Surrogate-model predictions for materials that may not exist (not calculations)

ML-r²SCAN+U shifted to the HSE06 gap run on CaTeV2O8 (P-3) finished: RI at 589 nm (along c) = 2.23
ML-r²SCAN+rVV10 shifted to the HSE06 gap run on Co2Pt(NH3)2(CN)6 (P-3m1) finished: RI at 589 nm (along c) = 1.80
ML-r²SCAN+U shifted to the HSE06 gap run on FeGd3O6 (Cmc21) finished: RI at 589 nm (along c) = 2.06
ML-r²SCAN shifted to the HSE06 gap run on Fr2Sc2Sb2O7 (P-3m1) finished: RI at 589 nm (along c) = 1.86
ML-r²SCAN+rVV10 shifted to the HSE06 gap run on BiMgBaI (R-3m) finished: RI at 589 nm (along c) = 3.16
ML-r²SCAN+rVV10 shifted to the HSE06 gap run on Y2PoSe2 (Immm) finished: RI at 589 nm (along c) = 3.05
ML-r²SCAN+rVV10 shifted to the HSE06 gap run on MgCs4F6 (R-3c) finished: RI at 589 nm (along c) = 1.50
ML-r²SCAN+rVV10 shifted to the HSE06 gap run on ordered GeTe0.2S0.8 (I4) finished: RI at 589 nm (along c) = 5.32
ML-r²SCAN+rVV10 shifted to the HSE06 gap run on BiGaTeCl4 (I-4) finished: RI at 589 nm (along c) = 2.36
ML-r²SCAN+U shifted to the HSE06 gap run on LaScO3 (R-3c) finished: RI at 589 nm (along c) = 2.08
ML-r²SCAN shifted to the HSE06 gap run on Bi7InNd8S24 (P21/c) finished: RI at 589 nm (along c) = 3.38
ML-r²SCAN shifted to the HSE06 gap run on NbTlRb2F8 (I-4m2) finished: RI at 589 nm (along c) = 1.58
ML-r²SCAN shifted to the HSE06 gap run on Fr9YTi2NbH18Ir5 (Ima2) finished: RI at 589 nm (along c) = 2.57
ML-r²SCAN+U+rVV10 shifted to the HSE06 gap run on KTlMn2Br6 (C2/c) finished: RI at 589 nm (along c) = 1.89
ML-r²SCAN+U shifted to the HSE06 gap run on AlBi3O6 (Cmc21) finished: RI at 589 nm (along c) = 2.39
ML-r²SCAN+rVV10 shifted to the HSE06 gap run on Ba2H3Cl (P-3m1) finished: RI at 589 nm (along c) = 1.96
ML-r²SCAN shifted to the HSE06 gap run on Ti2Ba3O7 (Fmm2) finished: RI at 589 nm (along c) = 2.20
ML-r²SCAN shifted to the HSE06 gap run on CaSO4 (I41/amd) finished: RI at 589 nm (along c) = 1.65
ML-r²SCAN+rVV10 shifted to the HSE06 gap run on ZrHCl3 (Ima2) finished: RI at 589 nm (along c) = 1.94
ML-r²SCAN+rVV10 shifted to the HSE06 gap run on CsCeZnTe3 (Cmcm) finished: RI at 589 nm (along c) = 2.50
ML-r²SCAN shifted to the HSE06 gap + spin-orbit coupling run on AgULiO4 (P-1) finished: RI at 589 nm (along c) = 2.19
ML-r²SCAN+rVV10 shifted to the HSE06 gap run on CdZn3Se4 (I-42m) finished: RI at 589 nm (along c) = 2.69
ML-r²SCAN+rVV10 shifted to the HSE06 gap run on Fr3NpGa2F4 (P2) finished: RI at 589 nm (along c) = 2.55
ML-r²SCAN shifted to the HSE06 gap run on Cs2K4AlGe2PO8 (I4/mmm) finished: RI at 589 nm (along c) = 1.72
ML-r²SCAN shifted to the HSE06 gap run on BeAl2O4 (Pmma) finished: RI at 589 nm (along c) = 1.73
ML-r²SCAN shifted to the HSE06 gap run on IrBiSr2O6 (R-3) finished: RI at 589 nm (along c) = 2.15
ML-r²SCAN shifted to the HSE06 gap run on TaAgTeO6 (P-31c) finished: RI at 589 nm (along c) = 1.97
ML-r²SCAN+rVV10 shifted to the HSE06 gap run on PtKPS4 (I4/mcm) finished: RI at 589 nm (along c) = 2.54
ML-r²SCAN shifted to the HSE06 gap run on Ba2BO3F (P-3m1) finished: RI at 589 nm (along c) = 1.70
ML-r²SCAN shifted to the HSE06 gap run on CuSr2F6 (I4/mmm) finished: RI at 589 nm (along c) = 1.53
ML-r²SCAN shifted to the HSE06 gap run on AgYAsF (P4/nmm) finished: RI at 589 nm (along c) = 3.80
ML-r²SCAN+rVV10 shifted to the HSE06 gap run on BaGa2Br6 (R3) finished: RI at 589 nm (along c) = 1.93